monoclinic RuNaCl6 in C2, at 300 kelvin by ML-r2SCAN+rVV10 -> phonon thermal conductivity of the isotopically pure crystal 0.92 W m⁻¹ K⁻¹
tetragonal CuBe3O4 in P4_2/mmc, temperature: 300 by ML-r2SCAN+rVV10 -> isotope-pure κ_ph at T = 300 K, averaged over directions (BTE, r2SCAN) 85 W m⁻¹ K⁻¹
orthorhombic TaBaRbS4 in Pnma, temperature: 300 by ML-r2SCAN+rVV10 -> isotope-pure κ_ph at T = 300 K, averaged over directions (BTE, r2SCAN) 0.45 W m⁻¹ K⁻¹
cubic SeC in F-43m, temperature: 300 by ML-r2SCAN+rVV10 -> isotope-pure κ_ph at T = 300 K, averaged over directions (BTE, r2SCAN) 31.6 W m⁻¹ K⁻¹
LuAl3Ga6O14 in P212121, at 300 K by ML-DFT (r2SCAN) -> phonon thermal conductivity of the isotopically pure crystal 2.94 W m⁻¹ K⁻¹
trigonal Mn3Se2S in P-3m1 by ML-DFT (r2SCAN) -> isotope-pure κ_ph at T = 300 K, averaged over directions (BTE, r2SCAN) 2.58 W m⁻¹ K⁻¹
orthorhombic AtBr in Cmc2_1, temperature: 300 by ML-r2SCAN+D4 -> isotope-pure κ_ph at T = 300 K, averaged over directions (BTE, r2SCAN) 0.52 W m⁻¹ K⁻¹
Ti2In4TeSeO16 in R-3, at 300 K by ML-DFT (r2SCAN) -> phonon thermal conductivity of the isotopically pure crystal 7.5 W m⁻¹ K⁻¹
triclinic C4H8N4O2 in P-1, at 300 kelvin by ML-DFT (r2SCAN) -> phonon thermal conductivity of the isotopically pure crystal 2.87 W m⁻¹ K⁻¹
monoclinic Sn3MnKO8 in Cm, at 300 kelvin by ML-r2SCAN+U -> phonon thermal conductivity of the isotopically pure crystal 4.6 W m⁻¹ K⁻¹
rhombohedral SnCaF in R-3m, at 300 kelvin by ML-DFT (r2SCAN) -> phonon thermal conductivity of the isotopically pure crystal 1.98 W m⁻¹ K⁻¹
K2La2Mg8SbAs7 in C2/c, at 300 K by ML-r2SCAN+rVV10 -> phonon thermal conductivity of the isotopically pure crystal 2.38 W m⁻¹ K⁻¹
trigonal Ca2MgO3 in P-3m1, temperature: 300 by ML-DFT (r2SCAN) -> isotope-pure κ_ph at T = 300 K, averaged over directions (BTE, r2SCAN) 9.8 W m⁻¹ K⁻¹
orthorhombic IrIn2O6 in Pnnm, temperature: 300 by ML-DFT (r2SCAN) -> isotope-pure κ_ph at T = 300 K, averaged over directions (BTE, r2SCAN) 6.7 W m⁻¹ K⁻¹
orthorhombic In2HfFr2O6 in Cmmm, at 300 kelvin by ML-DFT (r2SCAN) -> phonon thermal conductivity of the isotopically pure crystal 4.2 W m⁻¹ K⁻¹
alpha-Cu2As2O7, at 300 kelvin by ML-DFT (r2SCAN) -> phonon thermal conductivity of the isotopically pure crystal 1.91 W m⁻¹ K⁻¹